# A fitted model's guesses for materials that may not exist

Calculations on the crystalline Sn₃NbN₄/a-HfO₂ interface with ML-r2SCAN (remark: a learned potential made the glass) yield a W_sep (unrelaxed) of 1.17 J m-2. With ML-r2SCAN, we obtain for Ge₃O₂₃Sm₆Y₄ (P1) an electron band mass of 4.0 m₀. With ML-r2SCAN+rVV10, we obtain for tetragonal Ba₂ZrO₄(110) with a zinc-blende ZnTe(110) overlayer, coincidence cell 3 (remark: this method failed a lab check) a work of interfacial separation of 0.80 J m-2. Calculations on the Sn_Zr + Zr_Sn antisite pair in C₅Sn₃Zr₃ (P6₃/mmc) (charge: 0) with ML-r2SCAN yield a site-exchange energy for two neighboring atoms of 3.74 eV. Calculations on the (110) surface of InGaO3 (C2/c) with ML-r2SCAN yield a valence band maximum below the vacuum level of 6.87 eV. Calculations on Ni₇PdSr₂ (P4̄m2) with ML-r2SCAN yield a ΔHf of 0.01 eV/atom. With ML-HSE06, we obtain for Cu3HgZn2GaSnTe8 (P-4) a ΔHf of -0.36 eV/atom. With ML-r2SCAN+rVV10, we obtain for the F₄LaLi (100) surface (Cmc2₁) a valence band maximum below the vacuum level of 8.19 eV.